Rough figures, taken from calculations and perturbed at random

N on O's site next to N on O's site in MgO [Fm-3m] was studied in approximate HSE06, where its complex binding energy for N(O)^{+} + N(O)^{2+} → (N(O)-N(O))^{3+} (energy released on pairing) equals 3.99 eV. Ga on Si's site next to Sn on Ge's site in zinc-blende SiGe [F-43m] (an ordered alloy) was studied in approximate HSE06 (remark: Sn_Ge(0) can rearrange into a lower defect), where its complex binding energy for neutral defects (energy released on pairing) equals 0.36 eV.